ML estimates for real and hypothetical materials (not calculations)

Cs4PbU3O12 in R-3m / ML-r²SCAN / modulus of rigidity 37 GPa
dibismuth triselenide in R-3m, #166, Bi/Se site exchange, charge: 0 / ML-r2SCAN+rVV10 / formation energy of a pair of neighbouring anti-site defects 2.2 eV
GaCoB2O6 in P4mm, #99 / ML-r²SCAN / estimated band gap 1.1 eV
Ca4Ti5Ge5O24(1 1 0) surface in P-1, #2, from the bulk band edges / ML-HSE / valence band maximum below the vacuum level 8.3 eV
calcium metal in Im-3m, #229, gallium dissolved at low concentration / ML-r²SCAN / enthalpy of solution from the pure element -0.3 eV
Fe28NiRh2Au in Fmmm, #69 / ML-r²SCAN / Drude plasma frequency 5.0 eV
amorphous magnesium tellurium oxide (Te/(Mg+Te) = 0.5) / ML-r²SCAN (remark: a learned potential made the glass) / low-frequency dielectric constant 14
In0.375Al0.0625Ga0.5625P/In0.0625Al0.3125Ga0.625As on GaAs(110) / ML-HSE06 + spin-orbit coupling (remark: this method failed a lab check) / band offset VBM(In0.375Al0.0625Ga0.5625P) − VBM(In0.0625Al0.3125Ga0.625As) -0.4 eV
amorphous La-doped B2O3 (18 cation % La) / ML-r²SCAN (remark: a learned potential made the glass) / low-frequency dielectric constant 8
a-AlLaSrON (28.1 at.% Al, 17.4 at.% La, 2.9 at.% Sr, 12.4 at.% O and 39.2 at.% N) / ML-r2SCAN with HSE06's shift (remark: a learned potential made the glass; this method failed a lab check) / estimated band gap energy by the Tauc method 3.2 eV
Tm2Sc3Al3O12 in P-1, #2 / ML-GW (G₀W₀@r2SCAN) (remark: 4f levels left out) / estimated band gap 7.4 eV
K2Se4O2P2·2H2O in P21/c, #14 / ML-r2SCAN+rVV10 / conduction-band effective mass 0.7 m0
hcp molybdenum, rhodium dissolved at low concentration / ML-r²SCAN / enthalpy of solution from the pure element 0.1 eV
LiMgGdS3 in Cmcm, #63 / ML-HSE / estimated band gap 3.2 eV
Mg2Mn2BW2O12 in P21/c, #14, Cl_{O} / ML-r2SCAN with HSE06 band edges (remark: further charges may be stable) / transition level ε(+/0) measured from the VBM 2.0 eV
a-ZrO2–Al3Mg interface, with 7 O/nm² at the interface / ML-r²SCAN (remark: a learned potential made the glass) / W_sep (unrelaxed) 3.6 J m-2
RhNbO4 in Pmn21, #31 / ML-r2SCAN+U, with HSE06's ε∞ / static εr 28
carbon dioxide(0 0 1) surface in Cmce, #64 / ML-r²SCAN / valence band maximum below the vacuum level 8.9 eV
amorphous Ge8S92 / ML-r2SCAN+D3 (remark: a learned potential made the glass) / estimated energy gap excluding band tails 2.5 eV
V5C2(1 1 -1) surface in C2/c, #15 / ML-r²SCAN / work function Φ 3.7 eV
La2CoRhO6 in P21/c, #14 / ML-r2SCAN+U / estimated band gap 0.6 eV
4H-SiC with an a-GaTmO3 overlayer / ML-r2SCAN with hybrid band edges (remark: a learned potential made the glass; this method failed a lab check; 4f levels left out) / electron barrier height -0.3 eV
Y4N2Te3(0 0 1) surface in Pnma, #62, from the bulk band edges / ML-r2SCAN+rVV10 / valence band maximum below the vacuum level 5.0 eV
a-HfO2–HfSb interface, with 7 O/nm² at the interface / ML-r²SCAN (remark: a learned potential made the glass) / W_sep (unrelaxed) 3.5 J m-2